# Properties predicted by machine learning for known or invented materials

When Si0.81Zr0.19O1.634N0.244 glass is calculated with ML-r²SCAN+rVV10 (remark: a learned potential made the glass), the dens. is 2.87 g/cm^3.

We ran ML-r²SCAN on amorphous Zr81Ta19 (remark: a learned potential made the glass) and found that its dens. is 8.07 g/cm^3.

When amorphous Zr61Ga25Ti14 oxide is calculated with ML-r²SCAN+rVV10 (remark: a learned potential made the glass), the dens. is 5.22 g/cm^3.

We ran ML-r²SCAN+rVV10 on Co13Te63S24 glass (remark: a learned potential made the glass) and found that its dens. is 5.14 g/cm^3.

We ran ML-r²SCAN+rVV10 on (SiO2)0.764(Al2O3)0.124(ZnO)0.112 glass (remark: a learned potential made the glass) and found that its dens. is 2.54 g/cm^3.

We ran ML-r²SCAN+rVV10 on amorphous Ba73Sr27 oxynitride with 23% N (remark: a learned potential made the glass) and found that its dens. is 5.10 g/cm^3.

When amorphous Ga95Al5 oxynitride with 94% N is calculated with ML-r²SCAN+rVV10 (remark: a learned potential made the glass), the dens. is 5.38 g/cm^3.

We ran ML-r²SCAN+rVV10 on (In2O3)0.75(Ta2O5)0.25 glass (remark: a learned potential made the glass) and found that its dens. is 7.33 g/cm^3.

We ran ML-r²SCAN+rVV10 on (HfO2)0.768(Ta2O5)0.13(ZrO2)0.102 glass (remark: a learned potential made the glass) and found that its dens. is 8.81 g/cm^3.

We ran ML-r²SCAN+rVV10 on amorphous Si94Ge6 oxynitride with 59% N (remark: a learned potential made the glass) and found that its dens. is 2.92 g/cm^3.

We ran ML-r²SCAN+rVV10 on amorphous Ti45Ge36Y19 oxide (remark: a learned potential made the glass) and found that its dens. is 4.32 g/cm^3.

When amorphous Sb69Ge23Sn8 oxide is calculated with ML-r²SCAN+rVV10 (remark: a learned potential made the glass), the dens. is 5.44 g/cm^3.

We ran ML-r²SCAN+rVV10 on (SiO2)0.544(Al2O3)0.204(Y2O3)0.156(BaO)0.095 glass (remark: a learned potential made the glass) and found that its dens. is 3.51 g/cm^3.

When (SiO2)0.566(Al2O3)0.156(HfO2)0.277 glass is calculated with ML-r²SCAN+rVV10 (remark: a learned potential made the glass), the dens. is 4.12 g/cm^3.

When Ga46Sn4Sb10Se40 glass is calculated with ML-r²SCAN+rVV10 (remark: a learned potential made the glass), the dens. is 5.21 g/cm^3.

We ran ML-r²SCAN+rVV10 on Si0.52Al0.36B0.12O1.132N0.419 glass (remark: a learned potential made the glass) and found that its dens. is 2.68 g/cm^3.

When amorphous Cr44Mg34Si22 oxide is calculated with ML-r²SCAN+rVV10 (remark: a learned potential made the glass), the dens. is 3.65 g/cm^3.

We ran ML-r²SCAN+rVV10 on La0.59Lu0.41O1.225N0.183 glass (remark: a learned potential made the glass) and found that its dens. is 7.31 g/cm^3.

We ran ML-r²SCAN on glassy Co47Ni45Ca8 (remark: a learned potential made the glass) and found that its dens. is 7.81 g/cm^3.

When Si0.5Al0.5O0.912N0.559 glass is calculated with ML-r²SCAN+rVV10 (remark: a learned potential made the glass), the dens. is 2.93 g/cm^3.

When Zr0.52Hf0.48O1.714N0.19 glass is calculated with ML-r²SCAN+rVV10 (remark: a learned potential made the glass), the dens. is 7.51 g/cm^3.

We ran ML-r²SCAN+rVV10 on amorphous 57.9SnO2–20.8SiO2–9.3In2O3–12ZrO2 (mol%) (remark: a learned potential made the glass) and found that its dens. is 5.71 g/cm^3.

When As15Te85 glass is calculated with ML-r²SCAN+rVV10 (remark: a learned potential made the glass), the dens. is 5.63 g/cm^3.

We ran ML-r²SCAN+rVV10 on Si9Sb30Se61 glass (remark: a learned potential made the glass) and found that its dens. is 4.70 g/cm^3.

When Ge18Se73S9 glass is calculated with ML-r²SCAN+rVV10 (remark: a learned potential made the glass), the dens. is 3.99 g/cm^3.

When Si0.37Ca0.34Al0.29O0.905N0.407 glass is calculated with ML-r²SCAN+rVV10 (remark: a learned potential made the glass), the dens. is 2.91 g/cm^3.

We ran ML-r²SCAN+rVV10 on amorphous In67Zn19Sb14 oxide (remark: a learned potential made the glass) and found that its dens. is 6.62 g/cm^3.

When amorphous Ta91Ge9 oxide is calculated with ML-r²SCAN+rVV10 (remark: a learned potential made the glass), the dens. is 7.19 g/cm^3.

When Ge19Si23Te58 glass is calculated with ML-r²SCAN+rVV10 (remark: a learned potential made the glass), the dens. is 4.66 g/cm^3.

We ran ML-r²SCAN+rVV10 on (SiO2)0.795(Ta2O5)0.127(P2O5)0.078 glass (remark: a learned potential made the glass) and found that its dens. is 3.37 g/cm^3.

When glassy Ta46La43Co11 is calculated with ML-r²SCAN (remark: a learned potential made the glass), the dens. is 10.00 g/cm^3.

We ran ML-r²SCAN+rVV10 on amorphous Y55Al45 oxide (remark: a learned potential made the glass) and found that its dens. is 4.36 g/cm^3.